crystal  space group  theory  ratio of absorption cross-section to particle volume for a small sphere suspended in water at wavelengths of 400 to 700 nm [μm²/μm³]
YMg7Ag5  Imm2  ML-DFT (r2SCAN)  25.1
Sc5NbMo4  P4/mmm  ML-DFT (r2SCAN)  16.1
Pb3Ir  Pm-3n  ML-DFT (r2SCAN)  11.9
La5Cu4GaAl15  I4  ML-DFT (r2SCAN)  12.1
LaNiCuAl5  Imm2  ML-DFT (r2SCAN)  11.4
Ti2Mo2Mn  R-3m  ML-DFT (r2SCAN)  10.6
Mg2Zn  Pnma  ML-DFT (r2SCAN)  6.34
SrPd2Si2  P4/mmm  ML-DFT (r2SCAN)  31.9
CaAg4NbGa2  R-3m  ML-DFT (r2SCAN)  16.2
La2IrAlC  P4/mmm  ML-DFT (r2SCAN)  21.6
Ni4BiAs3Ir3Rh  R3m  ML-DFT (r2SCAN)  14.4
TaFe2B4  Immm  ML-DFT (r2SCAN)  13.4
PtAu4  R-3m  ML-DFT (r2SCAN)  23.7
LaPdZn4  P-6m2  ML-DFT (r2SCAN)  20.9
SrCu3O3  I-4m2  ML-r2SCAN+rVV10  8.36
Zr3TiIn3Ga5Ir  P-43m  ML-DFT (r2SCAN)  12.4
Zr2NbAg  P3m1  ML-DFT (r2SCAN)  14.1
Cs4K14Sc2Ru3Pt4  C2/m  ML-DFT (r2SCAN)  30.7
Ta11GaSi24  C2  ML-DFT (r2SCAN)  6.86
Sc2RuBi  P4/mmm  ML-DFT (r2SCAN)  13.9
BaPdAs  P213  ML-DFT (r2SCAN)  16.8
YCd28Cu19Ag7Rh14  P-1  ML-DFT (r2SCAN)  19.8
Yb4Au7Bi6  Im-3m  ML-DFT (r2SCAN)  13.8
La2Rh4SiP3  P-4m2  ML-DFT (r2SCAN)  16.4
AlPd8  I4/mmm  ML-DFT (r2SCAN)  17.3
Ag6ZnV8  I4mm  ML-DFT (r2SCAN)  12.4
Pr9Mg5Pd4  P4/mmm  ML-DFT (r2SCAN)  21.5
SrMgGe2Sc  I4mm  ML-DFT (r2SCAN)  15.0
IrAu8  I4/mmm  ML-DFT (r2SCAN)  21.3
Fe4Pd2Ge7  C2/m  ML-DFT (r2SCAN)  11.3
Tm4Zn2AgAu  C2/c  ML-DFT (r2SCAN)  21.9
Ca4TaZn6Si11S4  P21  ML-DFT (r2SCAN)  8.34